Neural-network predictions (not first-principles results).

We ran ML-r2SCAN on Co10TiB3 in Fm-3m and found that its universal anisotropy index (5G_V/GR + KV/KR − 6) is 0.40.

When CeRhPt in P-62m is calculated with ML-r2SCAN, the universal anisotropy index (5G_V/GR + KV/KR − 6) is 0.33.

We ran ML-r²SCAN+U on SrCo3CuNiF11 in P-1 and found that its universal anisotropy index (5G_V/GR + KV/KR − 6) is 1.30.

When Ta3FeC2As2 in P3m1 is calculated with ML-r2SCAN, the universal anisotropy index (5G_V/GR + KV/KR − 6) is 0.55.